Ba4In2Te2Se5 (space group P4/mbm), K on Ba's site / an ML model of the study of a defect (r2SCAN+rVV10, against HSE06's band edges) (remark: further charges may be stable) / mid-gap defect formation energy in the most favourable chemical-potential limit -0.2 eV
Cd2MgTe3 (space group Cc, #9), Cr_Mg defect, in the growth environment that most promotes this defect / ML-r2SCAN+rVV10 with HSE06 band edges (remark: further charges may be stable) / E_form (EF at midgap) 0.9 eV
SnGa4O7 (space group Pmn2_1, #31), O_i defect, in the growth environment that most promotes this defect / ML-r2SCAN with HSE06 band edges (remark: further charges may be stable) / E_form (EF at midgap) 2.5 eV
Zn4SeS3 (space group R3m), interstitial Mg / an ML model of the study of a defect (r2SCAN, against HSE06's band edges) (remark: further charges may be stable) / mid-gap defect formation energy in the most favourable chemical-potential limit 2.1 eV
Li6Lu(BO3)3 (space group P21/c), interstitial B, in the growth that favours it most / ML-r2SCAN with HSE06 band edges (remark: further charges may be stable) / E_form (EF at midgap) 3.2 eV
cadmium selenide (CdSe) (space group P6_3mc, #186), Cd_Se defect, in the growth environment that most promotes this defect / ML-r2SCAN+rVV10 with HSE06 band edges (remark: further charges may be stable) / E_form (EF at midgap) 1.3 eV
GaAl3As4 (space group P-43m), interstitial Al, in the growth that favours it most / ML-r2SCAN with HSE06 band edges (remark: further charges may be stable) / E_form (EF at midgap) 3.3 eV
Al5Bi3S12 (space group C2/m, #12), Rh_i defect, in the growth environment that most promotes this defect / ML-r2SCAN with HSE06 band edges (remark: further charges may be stable) / E_form (EF at midgap) 1.3 eV
Ag2MgO2 (space group P21212), interstitial Ag, in the growth that favours it most / ML-r2SCAN with HSE06 band edges (remark: further charges may be stable) / E_form (EF at midgap) 1.6 eV
KNaO2H2 (space group I4/mcm, #140), Na_i defect, in the growth environment that most promotes this defect / ML-r2SCAN with HSE06 band edges (remark: further charges may be stable) / E_form (EF at midgap) 0.8 eV
ZrAgRbSe2S (space group P2_1/m, #11), V_Se defect, in the growth environment that most promotes this defect / ML-r2SCAN+rVV10 with HSE06 band edges (remark: further charges may be stable) / E_form (EF at midgap) 1.6 eV
chalcopyrite magnesium germanium arsenide, Al_Ge defect / an ML model of the study of a defect (r2SCAN, against HSE06's band edges) (remark: further charges may be stable) / mid-gap defect formation energy in the most favourable chemical-potential limit 0.2 eV
NbCu3Se2S2 (space group Cmm2, #35), Mn_Nb defect, in the growth environment that most promotes this defect / ML-r2SCAN with HSE06 band edges (remark: further charges may be stable) / E_form (EF at midgap) 0.3 eV
InBiBa2Te5 (space group Cmc2_1, #36), V_Ba defect, in the growth environment that most promotes this defect / ML-r2SCAN+rVV10 with HSE06 band edges (remark: further charges may be stable) / E_form (EF at midgap) 1.1 eV
GaCa2GeN (space group P2_1/m, #11), P_N defect, in the growth environment that most promotes this defect / ML-r2SCAN with HSE06 band edges (remark: further charges may be stable) / E_form (EF at midgap) 1.3 eV
ZrGeTe4 (space group Cmc2_1, #36), As_Te defect, in the growth environment that most promotes this defect / ML-r2SCAN+rVV10 with HSE06 band edges (remark: further charges may be stable) / E_form (EF at midgap) 0.4 eV
La2Ba3Sb4 (space group P2_1/m, #11), Cs_Ba defect, in the growth environment that most promotes this defect / ML-r2SCAN+rVV10 with HSE06 band edges (remark: further charges may be stable) / E_form (EF at midgap) 0.6 eV
BaSi2O5 (space group C2/c), F on O's site, in the growth that favours it most / ML-r2SCAN with HSE06 band edges (remark: further charges may be stable) / E_form (EF at midgap) 0.1 eV
Sn7Ti3O20 (space group Cmmm, #65), Cl_O defect, in the growth environment that most promotes this defect / ML-r2SCAN with HSE06 band edges (remark: further charges may be stable) / E_form (EF at midgap) 1.5 eV
KZn2BO3Cl2 (space group R32, #155), Cu_Zn defect, in the growth environment that most promotes this defect / ML-r2SCAN with HSE06 band edges (remark: further charges may be stable) / E_form (EF at midgap) 0.9 eV
Sn3O2F2 (space group C2/c, #15), H_i defect / an ML model of the study of a defect (r2SCAN+rVV10, against HSE06's band edges) (remark: further charges may be stable) / mid-gap defect formation energy in the most favourable chemical-potential limit 1.4 eV
Zn2SnO4 (space group Cmmm), S on O's site, in the growth that favours it most / ML-r2SCAN with HSE06 band edges (remark: further charges may be stable) / E_form (EF at midgap) 1.5 eV
HfS2 (space group Fd-3m), interstitial Cr, in the growth that favours it most / ML-r2SCAN with HSE06 band edges (remark: further charges may be stable) / E_form (EF at midgap) -0.7 eV
Pt3Ta2Se8 (space group Pbam, #55), Sb_Se defect, in the growth environment that most promotes this defect / ML-r2SCAN with HSE06 band edges (remark: further charges may be stable) / E_form (EF at midgap) 1.3 eV
AlBiO3 (space group R3c, #161), Hf_Al defect / an ML model of the study of a defect (r2SCAN, against HSE06's band edges, with one trapped carrier's self-interaction removed) (remark: further charges may be stable) / mid-gap defect formation energy in the most favourable chemical-potential limit 0.4 eV
Mg4As2O (space group I4/mmm, #139), V_Mg defect, in the growth environment that most promotes this defect / ML-r2SCAN+rVV10 with HSE06 band edges (remark: further charges may be stable) / E_form (EF at midgap) 0.5 eV
lutetium orthovanadate (LuVO4) (space group I4_1/amd, #141), Si_V defect, in the growth environment that most promotes this defect / ML-r2SCAN with HSE06 band edges (remark: further charges may be stable) / E_form (EF at midgap) 0.5 eV
ZnSr2O3 (space group Pnma, #62), Li_Zn defect, in the growth environment that most promotes this defect / ML-r2SCAN with HSE06 band edges (remark: further charges may be stable) / E_form (EF at midgap) -0.3 eV
Ac2Si2O7 (space group P2_1/c, #14), H_i defect, in the growth environment that most promotes this defect / ML-r2SCAN with HSE06 band edges (remark: further charges may be stable) / E_form (EF at midgap) 1.0 eV
Cs2AgPS4 (space group Pmn2_1, #31), V_Ag defect, in the growth environment that most promotes this defect / ML-r2SCAN with HSE06 band edges (remark: further charges may be stable) / E_form (EF at midgap) -0.4 eV
Cu2ZnSnSeS3 (space group P1), Ag on Zn's site, in the growth that favours it most / ML-r2SCAN with HSE06 band edges (remark: further charges may be stable) / E_form (EF at midgap) 0.4 eV
Hf3GeO8 (space group P-43m), Al on Hf's site, in the growth that favours it most / ML-r2SCAN with HSE06 band edges (remark: further charges may be stable) / E_form (EF at midgap) 1.0 eV